Surrogate-model predictions

m-hafnium dioxide, P_O–Sn_Hf by ML-estimated HSE06 -> complex binding energy (P_O[−] + Sn_Hf[0] -> (P_O–Sn_Hf)[−], energy released on pairing) 0.83 eV
rhombohedral perovskite lanthanum aluminum oxide, C_O–Be_i by ML-estimated HSE06 (remark: shallow levels aren't counted) -> (8+/6+) charge transition level above the VBM 1.57 eV
silicon-I, Au_Si–N_i by estimated HSE06 (remark: shallow levels aren't counted) -> (+/0) charge transition level above the VBM 0.13 eV
h-BN (P63/mmc), As on B's site next to N on B's site by ML-estimated HSE06 (remark: shallow levels aren't counted) -> (+/0) charge transition level above the VBM 2.73 eV
zinc-blende gallium(III) arsenide, Hf_Ga–Be_i by estimated HSE06 -> complex binding energy (Hf_Ga[+] + Be_i[0] -> (Hf_Ga–Be_i)[+], energy released on pairing) 0.38 eV
Al2O3 (R-3c), Pd migration by the interstitial mechanism, corundum, charge +3 by surrogate r²SCAN -> migration barrier 3.26 eV
hafnon (hafnium orthosilicate), Cd_Si–Re_Hf by ML-estimated HSE06 -> complex binding energy (neutral defects, energy released on pairing) 5.45 eV
zinc-blende aluminum arsenide, Mo interstitial migration, net charge 0 by estimated r²SCAN -> migration barrier 1.52 eV
sphalerite-type cadmium telluride, Sc_Cd–H_i by ML-HSE06 -> complex binding energy (Sc_Cd[+] + H_i[+] -> (Sc_Cd–H_i)[2+], energy released on pairing) -0.2 eV
tetragonal rutile stannic oxide, Ti_Sn–Zn_Sn by estimated HSE06 -> complex binding energy (Ti_Sn[0] + Zn_Sn[−] -> (Ti_Sn–Zn_Sn)[−], energy released on pairing) 0.63 eV
magnesia (#225), Ga_Mg–Sc_Mg by ML-HSE06 -> complex binding energy (neutral defects, energy released on pairing) 1.5 eV
α-gallium(III) nitride, Si_N–Y_Ga by ML-predicted HSE06 -> complex binding energy (neutral defects, energy released on pairing) -0.05 eV
β-gallia (#12), V_Ga–Co_i by ML-predicted HSE06 -> complex binding energy (Fermi level in the middle of the gap, energy released on pairing) 3.95 eV
4H-silicon carbide, P_Si–Fe_i by surrogate HSE06 -> complex binding energy (P_Si[+] + Fe_i[0] + e⁻ -> (P_Si–Fe_i)[0], energy released on pairing) 0.14 eV
zinc-blende ZnS, Ti interstitial migration, net charge 0 by ML-estimated HSE06 -> migration barrier 1.19 eV
zinc-blende indium(III) phosphide, Al interstitial migration, triply positive by ML-predicted r²SCAN -> migration barrier 1.46 eV
c-indium sesquioxide, C_O–Cl_O by ML-predicted HSE06 -> complex binding energy (C_O[6+] + Cl_O[+] -> (C_O–Cl_O)[7+], energy released on pairing) -1.75 eV
m-zirconium oxide, Ba_Zr–Be_Zr by ML-HSE06 (remark: shallow levels aren't counted) -> (2−/4−) charge transition level below the CBM 2.64 eV
α-quartz SiO2 (P3221), Li on Si's site next to Sn on Si's site by surrogate HSE06 -> complex binding energy (neutral defects, energy released on pairing) 1.13 eV
diamond-cubic Ge (Fd-3m), interstitial C next to interstitial Li by estimated HSE06 (remark: shallow levels aren't counted) -> (0/−) charge transition level below the CBM 0.02 eV
HfZrO4 (Pc), Be on Zr's site next to Ta on Zr's site, an ordered alloy by ML-predicted HSE06 (remark: shallow levels aren't counted) -> (2−/3−) charge transition level above the VBM 5.33 eV
anatase titania, H interstitial migration, singly negative by ML-predicted r²SCAN -> migration barrier 0.69 eV
rock-salt titanium mononitride, vacancy-assisted diffusion of substitutional Re on N sites by ML-estimated r²SCAN -> migration barrier 3.71 eV
diamond (carbon), S_C–K_i by ML-HSE06 -> complex binding energy (S_C[2+] + K_i[+] -> (S_C–K_i)[3+], energy released on pairing) -2.25 eV